Estimated by a model fitted to DFT

Calculations on Ge at a site normally held by Si with Ge on the Si sublattice as its nearest neighbour in sinoite (Si2N2O) with ML-HSE06 yield a defect-pair binding energy for Ge_Si(-2) + Ge_Si(-2) → Ge_Si–Ge_Si(-4) of -1.57 eV. Calculations on Mn substituting for Al paired with the Mo-on-Al substitution at nearest-neighbour distance in wurtzite AlN in P63mc with ML-HSE06 (remark: shallow levels aren't counted) yield a -1/-2 level relative to the VBM of 5.16 eV. Calculations on the Mo_Hf-Na_Hf complex in polar orthorhombic HfO2 with ML-predicted HSE06 yield a fixed-charge binding energy for Mo_Hf(0) + Na_Hf(-3) → Mo_Hf–Na_Hf(-3) of 0.14 eV. Calculations on a single F interstitial in the first coordination shell of the Zn_C substitutional defect in 4H-SiC with estimated HSE06 (remark: shallow levels aren't counted) yield a thermodynamic charge transition level (-1/-2) from the valence band of 2.2 eV. Calculations on the +1 state of Nb interstitial in In2O3 in Ia-3 (bixbyite) with estimated HSE06 yield a hopping barrier for long-range diffusion of 1.83 eV. Calculations on the C_Zr-F_O pair in monoclinic ZrO2 with estimated HSE06 yield a binding energy with the Fermi level at mid-gap of 0.7 eV. With surrogate HSE06, we obtain for interstitial iron paired with a nitrogen atom at an interstitial site in rock-salt MgO a binding energy (positive if they attract) (Fe_i(0) + N_i(-1) → Fe_i–N_i(-1)) of 0.57 eV. With estimated r2SCAN, we obtain for the F_O–V_O complex in charge state +3 in TiO2 in P42/mnm (rutile) a migration barrier of 0.83 eV. Calculations on the nearest-neighbour configuration of N substituting for O and Y substituting for Hf in Hf0.5Zr0.5O2 in hafnia's polar orthorhombic form, with Hf and Zr in alternate (001) planes with ML-estimated HSE06 yield a binding energy (positive if they attract) (N_O(+5) + Y_Hf(-1) → N_O–Y_Hf(+4)) of 0.93 eV. With ML-estimated HSE06, we obtain for gallium replacing an oxygen atom next to interstitial chlorine in theta-Al2O3 a binding energy (positive if they attract) (Ga_O(+1) + Cl_i(0) → Ga_O–Cl_i(+1)) of 1.58 eV. Calculations on a La atom occupying a Ge site beside F on the O site in tetragonal GeO2 with ML-estimated HSE06 yield a binding energy of the complex formed via F_O(+1) + La_Ge(0) → F_O–La_Ge(+1) of 0.75 eV. Calculations on interstitial Lu atoms in the +1 charge state in MoS2 in P63/mmc (bulk 2H) with estimated r2SCAN yield a rate-limiting migration barrier of 1.6 eV.